1. disodium selenide (space group Fm-3m), nitrogen incorporated on the selenium sublattice (NSe): ML-HSE06 (remark: further charges may be stable) (0/1-) defect level above the top of the valence band 2.46 eV
2. TaIr3/ZnS(001): ML-r2SCAN with HSE06 band edges (remark: this method failed a lab check) E_c − E_F at the interface 1.16 eV
3. Ta2Ni2Ga2Ge7 (space group Imm2): ML-HSE06 predicted energy band gap 0.00 eV
4. C14H12Ag2N2O4 (space group C2/c): ML-HSE06 predicted energy band gap 3.50 eV